The numbers that follow are not calculations or measurements: all are machine-learned estimates of what the specified method would give. Some random noise has been added.

With the ML-predicted r2SCAN functional, the segregation energy (final minus initial energy as the dopant leaves the semiconductor interior for the best interface site) for the P_Ge substitutional defect at the interface of VNi2 on Ge(001) (remark: an idealized interface) works out to -1.68 eV.
Property: interface segregation energy (lowest-energy interface site minus semiconductor bulk site); system: an extra W atom between lattice sites at the interface between PtSn4 (relaxed from COD 1522862) and Si(110) (remark: an idealized interface); ML-predicted r2SCAN value: -2.2 eV.
Applied to Te occupying one Si site located at the SiGe(001)/NiAs boundary (remark: an idealized interface), ML-predicted r2SCAN gives the interfacial dopant segregation energy as about -2.29 eV.
We report the ML-predicted r2SCAN dopant segregation energy (best interface site relative to the semiconductor interior, negative if the interface is preferred) for Al on a host lattice site at the buried interface of Cu-covered Si(110) (remark: an idealized interface) as -1.03 eV.
Evaluating the segregation energy for the Li/Ge(001) interface with substitutional Sb (remark: an idealized interface) with ML-predicted r2SCAN gives -1.37 eV.
Property: bulk-to-interface transfer energy (dopant energy at the best interface site minus that in the semiconductor); system: an interstitial Au atom at the interface between V3Ge and SiGe(001) (remark: an idealized interface); ML-predicted r2SCAN value: -2.81 eV.
The predicted bulk-to-interface transfer energy (dopant energy at the best interface site minus that in the semiconductor) for C substituting for Ge at an interface site in the Ni2Ge/Ge(001) stack (remark: an idealized interface), using ML-predicted r2SCAN, is -0.9 eV.
For reference, the ML-predicted r2SCAN segregation energy (minimum dopant energy over interface sites minus its energy within the semiconductor) for Al at an interstitial site at the Pb (fcc)/Si(110) interface (remark: an idealized interface) is about -2.6 eV.
Here the interface segregation energy (referenced to the dopant inside the semiconductor, negative if the best interface site attracts it) for the N interstitial at the interface between WGe2 and Si(001) (remark: an idealized interface) is given by ML-predicted r2SCAN as about -1.3 eV.
The segregation energy (negative when the best interface site is more stable than a site inside the semiconductor) obtained with ML-predicted r2SCAN for one Be atom in place of a host Si atom at the interface of Si(111) with an overlayer of ReSi (remark: an idealized interface) is about -1.8 eV.
Within the ML-predicted r2SCAN approximation, the bulk-to-interface transfer energy (dopant energy at the best interface site minus that in the semiconductor) for the a-HfO2/Si3Ge(001) heterointerface hosting the H interstitial (remark: an idealized interface; a learned potential made the glass) takes the value about -1.6 eV.
Next is the Pt interstitial at an interface site in the NbGe2 (CrSi2 type)/Si(111) stack (remark: an idealized interface), where ML-predicted r2SCAN puts the segregation energy per atom (most stable interface position minus a position inside the semiconductor) at -2.71 eV.
